At the ML-r2SCAN+SOC level, Cs2BiF5 (space group Pnma) shows a conduction spin splitting coefficient α of 0.0000 eV Å. According to ML-r2SCAN+SOC, tetragonal MgIn2F4 (space group P4_2/mbc) has a conduction spin splitting coefficient α of 0.0000 eV Å. According to ML-r2SCAN+SOC, C5H5BrCoN3O2 (space group P21/c) has a conduction spin splitting coefficient α of 0.0000 eV Å. According to ML-r2SCAN+SOC, monoclinic Mn2SnCl8 (space group C2/m) has a conduction spin splitting coefficient α of 0.0000 eV Å. According to ML-r2SCAN+SOC, rhombohedral Fr2NaGa3F12 (space group R-3m) has a conduction spin splitting coefficient α of 0.0000 eV Å. According to ML-r2SCAN+SOC, orthorhombic Ca2HBr2F (space group Pmmn) has a conduction spin splitting coefficient α of 0.0000 eV Å. At the ML-r2SCAN+SOC level, rhombohedral GdSc15O24 (space group R-3) shows a conduction spin splitting coefficient α of 0.0000 eV Å. At the ML-r2SCAN+SOC level, orthorhombic K3Np3Tl3GaCl15 (space group Pmmm) shows a conduction spin splitting coefficient α of 0.0000 eV Å. According to ML-r2SCAN+SOC, C5H4CuN3O (space group Pnma) has a conduction spin splitting coefficient α of 0.0000 eV Å. At the ML-r2SCAN+SOC level, Bi2B9H21C9Se21 (space group P-1) shows a conduction spin splitting coefficient α of 0.0000 eV Å. According to ML-r2SCAN+SOC, orthorhombic C4H9NO3 (space group P2_12_12_1) has a conduction spin splitting coefficient α of 0.0412 eV Å. At the ML-r2SCAN+SOC level, rhombohedral HfSr2VO5 (space group R3) shows a conduction spin splitting coefficient α of 0.0643 eV Å. At the ML-r2SCAN+SOC level, monoclinic Gd2H3ON5 (space group Pc) shows a conduction spin splitting coefficient α of 0.0659 eV Å. According to ML-r2SCAN+SOC, monoclinic Sc8TcSi7O28 (space group Cm) has a conduction spin splitting coefficient α of 0.0489 eV Å. According to ML-r2SCAN+SOC, monoclinic K3LuSe3 (space group C2/m) has a conduction spin splitting coefficient α of 0.0000 eV Å. At the ML-r2SCAN+SOC level, orthorhombic Sr5As2O2 (space group Ima2) shows a conduction spin splitting coefficient α of 0.0760 eV Å. At the ML-r2SCAN+SOC level, triclinic C13H16N2S (space group P-1) shows a conduction spin splitting coefficient α of 0.0000 eV Å. At the ML-r2SCAN+SOC level, monoclinic SrY4Si5O17 (space group P2_1/m) shows a conduction spin splitting coefficient α of 0.0000 eV Å. At the ML-r2SCAN+SOC level, monoclinic TlNaHfSe3 (space group C2/c) shows a conduction spin splitting coefficient α of 0.0000 eV Å. According to ML-r2SCAN+SOC, triclinic C15H12N4O (space group P-1) has a conduction spin splitting coefficient α of 0.0000 eV Å. At the ML-r2SCAN+SOC level, monoclinic Na2Sc2GeO6 (space group Pm) shows a conduction spin splitting coefficient α of 0.0480 eV Å. At the ML-r2SCAN+SOC level, tetragonal Ca2OF2 (space group P4_2/nmc) shows a conduction spin splitting coefficient α of 0.0000 eV Å. At the ML-r2SCAN+SOC level, Cs4K6Ac5Re5N20 (space group R-3m) shows a conduction spin splitting coefficient α of 0.0000 eV Å. According to ML-r2SCAN+SOC, triclinic ZrTa3AlPHO14 (space group P-1) has a conduction spin splitting coefficient α of 0.0000 eV Å. At the ML-r2SCAN+SOC level, tetragonal CsK2Mg2F7 (space group I4/mmm) shows a conduction spin splitting coefficient α of 0.0000 eV Å. According to ML-r2SCAN+SOC, triclinic P22H36N6CdO2S4 (space group P-1) has a conduction spin splitting coefficient α of 0.0000 eV Å. At the ML-r2SCAN+SOC level, monoclinic SrTh2S5 (space group P2_1/c) shows a conduction spin splitting coefficient α of 0.0000 eV Å. At the ML-r2SCAN+SOC level, rhombohedral La2MgPtO6 (space group R-3) shows a conduction spin splitting coefficient α of 0.0000 eV Å. At the ML-r2SCAN+SOC level, monoclinic KRb2BSe3 (space group P2_1/m) shows a conduction spin splitting coefficient α of 0.0000 eV Å. According to ML-r2SCAN+SOC, monoclinic Cs2Al2O3(O2) (space group Cm) has a conduction spin splitting coefficient α of 0.0602 eV Å. At the ML-r2SCAN+SOC level, LiZrFeSb (space group F-43m) shows a conduction spin splitting coefficient α of 0.0603 eV Å. According to ML-r2SCAN+SOC, tetragonal CsK2Mg2Cl7 (space group I4/mmm) has a conduction spin splitting coefficient α of 0.0000 eV Å.